Surrogate-model predictions

formula	theory	remark	work of separation [J/m²]
PtSe2(0001)/HgCdTe2(100) [zincblende (110)] interface	ML-r2SCAN+rVV10	this method failed a lab check: work of separation	0.27
MnPt(110)/SrPd2(110) interface	ML-r2SCAN+rVV10	-	2.89